Estimates, from a fitted model

# ML-estimated bulk modulus [gigapascals]; ML-estimated formation energy [eV/atom]; ML-estimated volume per atom [Å³]
K1.84Na0.16MgC2O6: 55, -2.2, 12.3
Gd1 S2: 90, -2.0, 21
Ge2 Pr2 S7: 48, -1.4, 24
ScTe5Pd: 38, -0.63, 28
B2 Gd1 O1 Pt2: 200, -1.3, 13.0
Fe2 Nb1 O8 Ta1: 200, -2.5, 11.2
HoTa6Te8: 70, -0.54, 25
F7 Lu1 Pb1: 45, -3.0, 14.0
Zr2N: 160, -1.4, 16.0
As7 Pt12 Yb2: 170, -0.61, 16.8
Ce2 Pd2 Si1: 80, -0.9, 22
Al4 O9 Tm2: 190, -3.6, 10.5
Sc8S: 65, -0.55, 23
Bi3 Cs2 O15 Sb3 Te1: 60, -1.6, 16.7
Bi2 Cu2 Ni1 O8 Sr2: 74, -1.7, 14.0
CoB2: 260, -0.19, 7.5
Cu1 O3 Ru1: 200, -1.0, 10.1
Bi3SbS2.99O0.01: 40, -0.28, 28
As3 Sr5: 40, -1.2, 32
Gd2 O5 Ti1: 130, -3.7, 14.0
Zn0.8Sr0.2S: 62, -1.3, 21
Re1 Te3: 42, -0.11, 27
SnSe0.64W0.36O4: 60, -1.6, 13.6
Ge2 O7 Sm2: 140, -2.9, 13.2